Neither calculated nor measured, every value below is a machine-learned model's estimate of what the named method would find. Some random noise has been added.

Method: ML-predicted r2SCAN; property: relaxed work of adhesion; structure: Rh(111) on rutile-type IrO2(101) with B at a dose of 4.1e14 cm^-2 trapped beneath the film (remark: not checked against measurements); value: 2.24 J/m2.
The predicted neutral-pair binding energy (positive when the pair is more stable than its separate neutral parts) for an interstitial Zn atom in the first coordination shell of one Br atom in place of a host O atom in Cu2O (Pn-3m), using ML-predicted HSE06, is 1.1 eV.
Within the ML-predicted r2SCAN approximation, the best-site segregation energy (interface minus semiconductor interior) for In occupying one Si site at the junction of LaB6 and Si(111) (remark: an idealized interface) takes the value -1.97 eV.
Our ML-predicted r2SCAN estimate of the relaxed separation work (lower of the values for leaving the impurity on the film or on the substrate) for the Pb(001)/X2 oxyorthosilicate-type Y2SiO5(001) interface after the addition of Cl at a coverage of 0.58 ML (remark: not checked against measurements) is about 0.9 J/m².
Method: ML-predicted HSE06; property: defect-defect binding energy; structure: the nearest-neighbour pair of the O interstitial and Au substituting for Si in 4H-SiC (remark: all defects neutral); value: 1.4 eV.
[ML-predicted r2SCAN+rVV10] The work of separation (relaxed separated slabs minus the joined interface, per unit area, with the impurity on its preferred side) for the In(101)/tetragonal zirconia-type ZrO2(001) interface with F at 4.8 atoms per nm² (remark: this method failed a lab check: a work of adhesion's change between two substrates) is about 1.4 J/m2.
According to ML-predicted r2SCAN, the interface segregation energy (referenced to the dopant inside the semiconductor, negative if the best interface site attracts it) for the Ga_Si substitutional defect at the boundary between Si(111) and a film of TiCr2 (remark: an idealized interface) equals -0.6 eV.
The short answer is that the ML-predicted HSE06 neutral-pair binding energy for the Cu_C substitutional defect adjacent to one B atom in an interstitial position in diamond is 5.6 eV.
We consider a single Au interstitial at the interface between Cu (fcc) and Si(110) (remark: an idealized interface), for which the ML-predicted r2SCAN interfacial segregation energy (energy at the preferred interface site, taking the semiconductor interior as zero) is -1.85 eV.
Checked the ML-predicted r2SCAN interface segregation energy (lowest-energy interface site minus semiconductor bulk site) for the Cu interstitial at the interface of SiGe(001) with an overlayer of amorphous Hf0.7Al0.3O1.59N0.18 (remark: an idealized interface; a learned potential made the glass) and got about -0.6 eV.
For Cr3Ga (relaxed from COD 1524415) on Si(001) with an interstitial N atom at the interface (remark: an idealized interface), ML-predicted r2SCAN gives the interfacial segregation energy as about -1.23 eV.
The ML-predicted HSE06 functional places the association energy (energy released on pairing, with all species neutral) for an extra Cl atom on the monolayer with Ba at a site normally held by W as its nearest neighbour in monolayer WS2 at 3.72 eV.
The entry for the Ir(111)/rock salt-type KCl(001) interface with 12.3 atoms of Cl per square nanometre (remark: not checked against measurements) records the ML-predicted r2SCAN interfacial work of separation as 0.04 J/m2.
The ML-predicted HSE06 value of the defect-defect binding energy for Ba on the Ti sublattice paired with an extra Cr atom between lattice sites at nearest-neighbour distance in rutile TiO2 (remark: all defects neutral) is 4.7 eV.
In the ML-predicted HSE06 description of one Pd atom in an interstitial position paired with a single Sn atom replacing Si at nearest-neighbour distance in SiGe (F-43m), the binding energy (energy released when two neutral defects form a neutral pair) is 0.53 eV.
